{"compound": "CaSr2ZnO4", "space_group": "Cmcm", "method": "ML-HSE06", "ε∞": 3.41}
{"compound": "Ca2NbSbF12", "space_group": "P1", "method": "ML-r2SCAN", "modulus of rigidity [GPa]": 12.2}
{"compound": "film of AuPb3 on AlAs(001)", "method": "ML-r2SCAN", "energy per unit interface area [J m⁻²]": 0.72}
{"compound": "glassy Ge21.9Ta9.8O68.3", "method": "ML-r²SCAN+rVV10", "remark": "a learned potential made the glass", "ΔE_form [eV per atom]": -2.17}
{"compound": "ScGa3 on AlP(110)", "method": "ML-r²SCAN with HSE06 band edges", "remark": "this method failed a lab check", "n-type SBH [eV]": 0.61}
{"compound": "amorphous HfO2 with a largely disordered LaRe overlayer", "method": "ML-r2SCAN", "remark": "a learned potential made the glass; this method failed a lab check", "WF_eff [eV]": 3.34}
{"compound": "Ni2LaO2", "space_group": "P6_3/mmc", "method": "ML-r2SCAN", "r2SCAN plasma frequency [eV]": 2.94}
{"compound": "amorphous Ge59Si11Se30", "method": "ML-r²SCAN+rVV10", "remark": "a learned potential made the glass", "tensile modulus [GPa]": 56}
{"compound": "Zr3Te(110) [I-4] deposited on CaBr2(110) [Pnnm]", "method": "ML-r²SCAN+rVV10 with HSE06 band edges", "remark": "this method failed a lab check", "n-type SBH [eV]": 1.57}
{"compound": "junction between InxAl1−xAs (x = 0.8125) and In0.4375Al0.5Ga0.0625As on GaSb(001)", "method": "ML-HSE06+SOC", "remark": "this method failed a lab check", "barrier height for electrons going from In0.8125Al0.1875As to In0.4375Al0.5Ga0.0625As [eV]": 0.37}
{"compound": "Hf5Zr35Al4C8N28", "space_group": "Pmmm", "method": "ML-r2SCAN", "Drude plasma frequency [eV]": 3.61}
{"compound": "glassy zirconium-aluminum-antimony-tellurium (24 at.% Zr, 20 at.% Al, 29 at.% Sb and 27 at.% Te)", "method": "ML-r²SCAN+rVV10", "remark": "a learned potential made the glass", "ΔE_form [eV per atom]": -0.36}
{"compound": "amorphous Ta64Al21Sr15 oxide", "method": "ML-r²SCAN+rVV10", "remark": "a learned potential made the glass", "tensile modulus [GPa]": 88}
{"compound": "amorphous Zr78La18Y4 oxide", "method": "ML-r2SCAN", "remark": "a learned potential made the glass", "zero-frequency dielectric constant": 24.1}
{"compound": "junction between β-(InxGa1−x)2O3 (x = 0.125) and β-Al0.25In0.5Ga1.25O3 on β-Al0.5In0.25Ga1.25O3(−201)", "method": "an ML model of a dielectric-dependent hybrid+SOC", "remark": "this method failed a lab check", "barrier height for holes going from β-In0.25Ga1.75O3 to β-Al0.25In0.5Ga1.25O3 [eV]": -0.23}
{"compound": "glassy Te23.9Al11.3O64.8", "method": "ML-r²SCAN with HSE06's shift", "remark": "a learned potential made the glass; this method failed a lab check", "estimated band gap energy by the Tauc method [eV]": 3.77}